Machine-learning estimates, not calculations

* rock-salt MgO, complex of a single Ti atom replacing Mg and the Co interstitial at nearest-neighbour separation: estimated HSE06 (remark: shallow levels aren't counted) 0/-1 level, VBM-referenced 6.04 eV